Estimated by a model fitted to DFT

Hf(0001) on Si-ended CoSi(111) (FeSi structure) by ML-predicted r2SCAN+rVV10 (remark: this method has passed no lab check, and failed one on pairs that react) => separation work 4.57 J m⁻²
MgS (100) [Fm-3m] on a PbTe (100) [Fm-3m] substrate by ML-predicted r2SCAN+rVV10 => ideal work of separation (W_sep) 0.34 J m⁻²
ZrC (100) [Fm-3m] on a CdZnTe2 (100) [P-4m2] [zincblende (110)] substrate by ML-predicted r2SCAN+rVV10 (remark: this method failed a lab check: work of separation) => ideal work of separation (W_sep) 0.66 J m⁻²
YGa2 (0001) [P6/mmm] on a LiO (10-10) [P6_3/mmc] substrate by ML-predicted r2SCAN+rVV10 (remark: this method failed a lab check: work of separation) => ideal work of separation (W_sep) 5.38 J m⁻²